PrSr2Co (Pnna) was studied in ML-r2SCAN, where its unscreened plasma frequency equals 1.36 eV.
Sc6Al6Ga3Co (R3m) was studied in ML-r2SCAN, where its unscreened plasma frequency equals 2.09 eV.
trigonal Cu3La2Cr2 (P-3, no. 147) was studied in ML-r2SCAN, where its unscreened plasma frequency equals 2.01 eV.
Within ML-r2SCAN, tetragonal MgPt2In (P4/mmm, no. 123) is found to have an unscreened plasma frequency of 7.12 eV.